non-crystalline phosphorus hafnium oxynitride (P0.61Hf0.39O2.104N0.134) | ML-r2SCAN+rVV10 (remark: a learned potential made the glass) | formation energy per atom (E_form): -2.8 eV/atom
amorphous Ta44B24Hf21Si11 oxide | ML-r2SCAN+rVV10 (remark: a learned potential made the glass) | formation energy per atom (E_form): -3.0 eV/atom
amorphous Sn60S24Zn16 oxide | ML-r2SCAN+rVV10 (remark: a learned potential made the glass) | formation energy per atom (E_form): -1.8 eV/atom
amorphous Si45H28C27 at 2.346 g/cm³ | ML-r2SCAN+rVV10 (remark: a learned potential made the glass) | formation energy per atom (E_form): 0.1 eV/atom
amorphous Ti72Ta28 oxide | ML-r2SCAN+rVV10 (remark: a learned potential made the glass) | formation energy per atom (E_form): -3.2 eV/atom
amorphous Ge64Ta36 oxide | ML-r2SCAN+rVV10 (remark: a learned potential made the glass) | formation energy per atom (E_form): -2.2 eV/atom
a-Fe0.81B0.08Nb0.07Cr0.04 | ML-r²SCAN (remark: a learned potential made the glass) | formation energy per atom (E_form): 0.1 eV/atom
amorphous Si50Y40La10 oxynitride with 26% N | ML-r2SCAN+rVV10 (remark: a learned potential made the glass) | formation energy per atom (E_form): -2.9 eV/atom